Properties predicted by machine learning for real and hypothetical materials

[an ML model of a dielectric-dependent hybrid with spin–orbit coupling] PbTi0.25Hf0.75O3/KNb0.25Ta0.75O3 on a (001) KNbO3 substrate (remark: this method failed a lab check): conduction-band offset (KTa0.75Nb0.25O3 minus PbHf0.75Ti0.25O3) = -0.57 eV
[an ML model of a dielectric-dependent hybrid with spin–orbit coupling] β-Ga0.75Al1.25O3/β-In0.25Al0.75GaO3 on a (001) β-Al0.5In0.5GaO3 substrate (remark: this method failed a lab check): conduction-band offset (β-Al0.75In0.25GaO3 minus β-Al1.25Ga0.75O3) = -0.58 eV
[an ML model of a dielectric-dependent hybrid with spin–orbit coupling] AgNbO3/LaAlO3 on KNbO3(001) (remark: this method failed a lab check): conduction-band offset (LaAlO3 minus AgNbO3) = 2.30 eV
[an ML model of a dielectric-dependent hybrid with spin–orbit coupling] YGaO3/LaScO3 on a (001) BaHf0.25Ti0.75O3 substrate (remark: this method failed a lab check): conduction-band offset (LaScO3 minus YGaO3) = 0.82 eV
[an ML model of a dielectric-dependent hybrid with spin–orbit coupling] LaYO3/LaAlO3 on a (001) NaTaO3 substrate (remark: this method failed a lab check): conduction-band offset (LaAlO3 minus LaYO3) = -1.47 eV
[an ML model of a dielectric-dependent hybrid with spin–orbit coupling] SrTi0.75Hf0.25O3/BiSc0.75Ga0.25O3 on a (001) PbSnO3 substrate (remark: this method failed a lab check): conduction-band offset (BiGa0.25Sc0.75O3 minus SrHf0.25Ti0.75O3) = 0.48 eV
[an ML model of a dielectric-dependent hybrid with spin–orbit coupling] β-In0.5Al1.5O3/β-Al1.25In0.25Ga0.5O3 on a (010) β-Al0.5In0.25Ga1.25O3 substrate (remark: this method failed a lab check): conduction-band offset (β-Al1.25In0.25Ga0.5O3 minus β-Al1.5In0.5O3) = -0.08 eV
[an ML model of a dielectric-dependent hybrid with spin–orbit coupling] Sr0.5Ba0.5HfO3/SrZrO3 on a (001) PrScO3 substrate (remark: this method failed a lab check): conduction-band offset (SrZrO3 minus Ba0.5Sr0.5HfO3) = -0.15 eV